ML estimates for materials that may not exist:

At the ML model of a dielectric-dependent hybrid + spin-orbit coupling level, the interface of LaInO3 with AgNbO3 (substrate: KTaO3(001)) (remark: this method failed a lab check) shows a valence band offset ΔEv (positive if lower in AgNbO3) of -0.63 eV.

According to an ML model of a dielectric-dependent hybrid + spin-orbit coupling, the interface of KTaO3 with K0.5Ag0.5Nb0.25Sb0.75O3 (substrate: SrTiO3(001)) (remark: this method failed a lab check) has a valence band offset ΔEv (positive if lower in K0.5Ag0.5Nb0.25Sb0.75O3) of -0.45 eV.

At the ML model of a dielectric-dependent hybrid + spin-orbit coupling level, the interface of YAlxIn1−xO3 (x = 0.25) with KxNa1−xSbO3 (x = 0.5) (substrate: K0.5Ag0.5NbO3(001)) (remark: this method failed a lab check) shows a valence band offset ΔEv (positive if lower in K0.5Na0.5SbO3) of 0.57 eV.

According to an ML model of a dielectric-dependent hybrid + spin-orbit coupling, La0.5Y0.5Al0.75In0.25O3/NaNbO3 on Sr0.5Pb0.5Zr0.25Ti0.75O3(001) (remark: this method failed a lab check) has a valence band offset ΔEv (positive if lower in NaNbO3) of -0.27 eV.

According to an ML model of a dielectric-dependent hybrid + spin-orbit coupling, the interface of K0.5Ag0.5Ta0.75Nb0.25O3 with AgTaxSb1−xO3 (x = 0.25) (substrate: KNbO3(001)) (remark: this method failed a lab check) has a valence band offset ΔEv (positive if lower in AgTa0.25Sb0.75O3) of -0.29 eV.

According to an ML model of a dielectric-dependent hybrid + spin-orbit coupling, the interface of SrZrxHf1−xO3 (x = 0.25) with BaxSr1−xZrO3 (x = 0.5) (substrate: Ba0.5Ca0.5Hf0.25Sn0.75O3(001)) (remark: this method failed a lab check) has a valence band offset ΔEv (positive if lower in Ba0.5Sr0.5ZrO3) of -0.02 eV.

At the ML model of a dielectric-dependent hybrid + spin-orbit coupling level, the interface of YxBi1−xInO3 (x = 0.5) with PbTiO3 (substrate: SrSnO3(001)) (remark: this method failed a lab check) shows a valence band offset ΔEv (positive if lower in PbTiO3) of -0.26 eV.

At the ML model of a dielectric-dependent hybrid + spin-orbit coupling level, the interface of La0.5Bi0.5Ga0.5Sc0.5O3 with Ba0.5Sr0.5Zr0.75Sn0.25O3 (substrate: BaHf0.75Sn0.25O3(001)) (remark: this method failed a lab check) shows a valence band offset ΔEv (positive if lower in Ba0.5Sr0.5Zr0.75Sn0.25O3) of 1.03 eV.

At the ML model of a dielectric-dependent hybrid + spin-orbit coupling level, the interface of NaNbO3 with KTaO3 (substrate: BaTiO3(001)) (remark: this method failed a lab check) shows a valence band offset ΔEv (positive if lower in KTaO3) of 0.23 eV.

According to an ML model of a dielectric-dependent hybrid + spin-orbit coupling, the interface of PbTiO3 with KNbO3 (substrate: KTaO3(001)) (remark: this method failed a lab check) has a valence band offset ΔEv (positive if lower in KNbO3) of 0.98 eV.

At the ML model of a dielectric-dependent hybrid + spin-orbit coupling level, the interface of PbTiO3 with SrxCa1−xZrO3 (x = 0.5) (substrate: LaInO3(001)) (remark: this method failed a lab check) shows a valence band offset ΔEv (positive if lower in Sr0.5Ca0.5ZrO3) of 1.50 eV.

At the ML model of a dielectric-dependent hybrid + spin-orbit coupling level, the interface of KxNa1−xSbO3 (x = 0.5) with PbTixGe1−xO3 (x = 0.25) (substrate: PbTiO3(001)) (remark: this method failed a lab check) shows a valence band offset ΔEv (positive if lower in PbTi0.25Ge0.75O3) of -1.52 eV.

According to an ML model of a dielectric-dependent hybrid + spin-orbit coupling, K0.5Ag0.5SbO3/AgTa0.5Nb0.5O3 on AgTa0.75Nb0.25O3(001) (remark: this method failed a lab check) has a valence band offset ΔEv (positive if lower in AgTa0.5Nb0.5O3) of -0.26 eV.

At the ML model of a dielectric-dependent hybrid + spin-orbit coupling level, the interface of PbHfO3 with BaSnxTi1−xO3 (x = 0.25) (substrate: Ba0.5Pb0.5SnO3(001)) (remark: this method failed a lab check) shows a valence band offset ΔEv (positive if lower in BaSn0.25Ti0.75O3) of 0.70 eV.

According to an ML model of a dielectric-dependent hybrid + spin-orbit coupling, the interface of NaTaO3 with KTaO3 (substrate: Ba0.5Sr0.5Hf0.25Sn0.75O3(001)) (remark: this method failed a lab check) has a valence band offset ΔEv (positive if lower in KTaO3) of 0.00 eV.

According to an ML model of a dielectric-dependent hybrid + spin-orbit coupling, the interface of β-AlInxGa1−xO3 (x = 0.25) with β-Al0.25In0.25Ga1.5O3 (substrate: β-Al1.25In0.25Ga0.5O3(001)) (remark: this method failed a lab check) has a valence band offset ΔEv (positive if lower in β-Al0.25In0.25Ga1.5O3) of -0.16 eV.

At the ML model of a dielectric-dependent hybrid + spin-orbit coupling level, the interface of SrGeO3 with BaxPb1−xTiO3 (x = 0.5) (substrate: KNbO3(001)) (remark: this method failed a lab check) shows a valence band offset ΔEv (positive if lower in Ba0.5Pb0.5TiO3) of -0.72 eV.

According to an ML model of a dielectric-dependent hybrid + spin-orbit coupling, the interface of β-(InxGa1−x)2O3 (x = 0.125) with β-(AlxGa1−x)2O3 (x = 0.375) (substrate: β-Al0.75In0.25GaO3(010)) (remark: this method failed a lab check) has a valence band offset ΔEv (positive if lower in β-Al0.75Ga1.25O3) of -0.06 eV.

According to an ML model of a dielectric-dependent hybrid + spin-orbit coupling, the interface of Ba0.5Sr0.5Hf0.75Ti0.25O3 with KNbO3 (substrate: BaTiO3(001)) (remark: this method failed a lab check) has a valence band offset ΔEv (positive if lower in KNbO3) of -0.30 eV.

At the ML model of a dielectric-dependent hybrid + spin-orbit coupling level, the interface of BaxSr1−xTiO3 (x = 0.5) with KTaO3 (substrate: Ba0.5Sr0.5TiO3(001)) (remark: this method failed a lab check) shows a valence band offset ΔEv (positive if lower in KTaO3) of 0.45 eV.

At the ML model of a dielectric-dependent hybrid + spin-orbit coupling level, the interface of SrSnO3 with SrGeO3 (substrate: PbTiO3(001)) (remark: this method failed a lab check) shows a valence band offset ΔEv (positive if lower in SrGeO3) of -0.81 eV.

According to an ML model of a dielectric-dependent hybrid + spin-orbit coupling, the interface of BaTiO3 with CaZrxTi1−xO3 (x = 0.75) (substrate: SrSn0.5Ti0.5O3(001)) (remark: this method failed a lab check) has a valence band offset ΔEv (positive if lower in CaZr0.75Ti0.25O3) of 0.65 eV.

At the ML model of a dielectric-dependent hybrid + spin-orbit coupling level, the interface of LaxY1−xScO3 (x = 0.5) with KTaO3 (substrate: PrScO3(001)) (remark: this method failed a lab check) shows a valence band offset ΔEv (positive if lower in KTaO3) of -0.06 eV.

According to an ML model of a dielectric-dependent hybrid + spin-orbit coupling, the interface of PbTiO3 with K0.5Na0.5Ta0.75Nb0.25O3 (substrate: K0.5Ag0.5TaO3(001)) (remark: this method failed a lab check) has a valence band offset ΔEv (positive if lower in K0.5Na0.5Ta0.75Nb0.25O3) of 1.16 eV.

At the ML model of a dielectric-dependent hybrid + spin-orbit coupling level, the interface of LaxY1−xInO3 (x = 0.5) with LaxBi1−xScO3 (x = 0.5) (substrate: BaZrO3(001)) (remark: this method failed a lab check) shows a valence band offset ΔEv (positive if lower in La0.5Bi0.5ScO3) of -0.44 eV.

According to an ML model of a dielectric-dependent hybrid + spin-orbit coupling, β-Al1.5Ga0.5O3/β-Al1.25In0.25Ga0.5O3 on β-Al0.25In0.25Ga1.5O3(−201) (remark: this method failed a lab check) has a valence band offset ΔEv (positive if lower in β-Al1.25In0.25Ga0.5O3) of -0.20 eV.

At the ML model of a dielectric-dependent hybrid + spin-orbit coupling level, the interface of LaAlxSc1−xO3 (x = 0.75) with YInO3 (substrate: K0.5Na0.5NbO3(001)) (remark: this method failed a lab check) shows a valence band offset ΔEv (positive if lower in YInO3) of -0.12 eV.

According to an ML model of a dielectric-dependent hybrid + spin-orbit coupling, the interface of BaxSr1−xTiO3 (x = 0.5) with YInO3 (substrate: KTa0.5Sb0.5O3(001)) (remark: this method failed a lab check) has a valence band offset ΔEv (positive if lower in YInO3) of 0.24 eV.

According to an ML model of a dielectric-dependent hybrid + spin-orbit coupling, PbZr0.5Ge0.5O3/CaHfO3 on Ba0.5Pb0.5TiO3(001) (remark: this method failed a lab check) has a valence band offset ΔEv (positive if lower in CaHfO3) of 1.03 eV.

At the ML model of a dielectric-dependent hybrid + spin-orbit coupling level, the interface of KNbO3 with LaAlxIn1−xO3 (x = 0.75) (substrate: SrTiO3(001)) (remark: this method failed a lab check) shows a valence band offset ΔEv (positive if lower in LaAl0.75In0.25O3) of 0.05 eV.

According to an ML model of a dielectric-dependent hybrid + spin-orbit coupling, the interface of CaSnxTi1−xO3 (x = 0.25) with KNbO3 (substrate: KTaO3(001)) (remark: this method failed a lab check) has a valence band offset ΔEv (positive if lower in KNbO3) of -0.25 eV.

According to an ML model of a dielectric-dependent hybrid + spin-orbit coupling, the interface of PbTiO3 with BiYO3 (substrate: Ba0.5Sr0.5Zr0.25Ge0.75O3(001)) (remark: this method failed a lab check) has a valence band offset ΔEv (positive if lower in BiYO3) of -0.08 eV.